crystal, space group, case, theory, remark, result
Sc4Fe, "Cm, No. 8", -, ML-DFT (r2SCAN), -, E_form 0.0 eV per atom
La9CuAs4P4O2, "I4, No. 79", (121) face, ML-DFT (r2SCAN), -, E_surf 0.8 J/m^2
Ca2Cu2ZnO2S2, "I4/mmm, No. 139", "pair of Cu_Zn and Zn_Cu antisite defects, charge: 0", ML-DFT (r2SCAN), -, site-exchange energy for two neighboring atoms 1.7 eV
YGa3Fe4Pt2, "I4/mmm, No. 139", -, ML-DFT (r2SCAN), -, B0 139 GPa
Nb2CP, "R-3m, No. 166", (10-14) face, ML-DFT (r2SCAN), -, O adsorption energy (r2SCAN) -0.5 eV
a-Bi11Zn7Sb22Se60, -, -, ML-r2SCAN with HSE06's shift, a learned potential made the glass; this method failed a lab check, predicted Tauc bandgap Eg 1.4 eV
amorphous Sb7Al5Te88, -, -, ML-r2SCAN+D3, a learned potential made the glass, predicted gap without tail states 0.9 eV
AcVO4, "I4_1/a, No. 88", (001) face, ML-DFT (r2SCAN), -, IP 6.9 eV
O, "R-3m, No. 166", -, ML-r2SCAN+rVV10, -, αV/3 at 300 K 26 ppm/°C
film of crystalline HfLu on a-HfO2, -, -, ML-DFT (r2SCAN), a learned potential made the glass, work per unit area to separate the interface without relaxation 4.4 J/m^2
Y2CaRh, "Cmcm, No. 63", -, ML-r2SCAN+rVV10, -, predicted Eg 0.0 eV
BaSrLaBiO6, "P-1, No. 2", -, ML-DFT (r2SCAN), -, electronic dielectric permittivity εel (r2SCAN meta-GGA) 4.3
La5Si3 on a GaSb(001) substrate, -, -, ML-DFT (r2SCAN), -, areal energy density of the interface -1.2 J/m^2
Na7Ag2AsP2, "P1, No. 1", -, ML-DFT (r2SCAN), -, shear modulus 15 GPa
Se4H3BrClN3, P21/c, -, ML-r2SCAN+rVV10, -, conduction-band effective mass 1.8 m_0
Fm-3m Fe3Si(111) on C2/m Ga4GeO8(20-1), -, -, ML-r2SCAN+rVV10 with HSE06 band edges, this method failed a lab check, Schottky barrier height for electrons 0.2 eV